Compound, Method, Remark, Young's modulus [GPa]
amorphous Al48Hf33Zr19 oxide, ML-r2SCAN+rVV10, a learned potential made the glass, 150
"amorphous W-Ir-Au (35 at.% Ir and 10 at.% Au, balance W)", ML-r2SCAN, a learned potential made the glass; the modulus is about 15% above a fully relaxed glass's, 198